## Co19Fe39Si7Y35 metallic glass
ML-r²SCAN results
remark: a learned potential made the glass
mass density: 5.9 g/cm^3

## CsRbPtCl4 in P4/nmm
ML-r²SCAN+U results
G-modulus: 6 GPa

## Ta4MnAu7 in R-3m, (10-11) surface
ML-r²SCAN results
WF: 4.6 eV

## a-Si0.95N0.05 (2.577 g/cm3)
ML-r²SCAN+rVV10 results
remark: a learned potential made the glass
Young's modulus E: 132 GPa